Calculated results with some random noise added

## monoclinic HfO2 (P21/c), Ca_Hf-Sn_Hf pair
approximate HSE06 results
remark: some electrons of Ca_Hf–Sn_Hf(-4) may be the host's own
pair binding energy at total charge -4: -0.46 eV

## alpha-quartz SiO2 (P3221), P_Si-F_i pair
approximate HSE06 results
remark: P_Si–F_i(0) is lower with its parts further apart; F_i can rearrange into a lower defect
binding energy for all-neutral constituents: 5.57 eV